ML estimates for materials that may not exist:

ML-r²SCAN predicts that monoclinic MgSi$_8$Cu$_2$ (space group C2/m, no. 12) has an α$_s$ (opaque sample) of 54.6 %. ML-r²SCAN predicts that Sc3Ir8B6 (space group R-3) has an α$_s$ (opaque sample) of 50.1 %. ML-r²SCAN gives tetragonal Ca$_3$In$_2$N$_3$ (space group I4/mmm, no. 139) an α$_s$ (opaque sample) of 65.5 %. ML-r2SCAN+rVV10 gives orthorhombic Nb$_3$MnP$_4$ (space group Pmm2, no. 25) an α$_s$ (opaque sample) of 46.8 %.